# Estimates from a network trained on simulations

- O8 Sn1 Ti3 [Immm, #71], F substituting for O (FO), optimal growth conditions for forming the defect: ML-r2SCAN with HSE06 band edges (remark: further charges may be stable) energy of defect formation with the Fermi level at the gap centre -1.03 eV
- Ca3Ru/zirconia: ML-DFT-r2SCAN (remark: a learned potential made the glass) work of separation with slabs frozen at the interface geometry 3.11 J m-2